{"formula": "amorphous Sb5Te89S6", "xc": "ML-r²SCAN with HSE06's shift", "remark": "a learned potential made the glass; this method failed a lab check", "predicted E_Tauc [eV]": 0.46}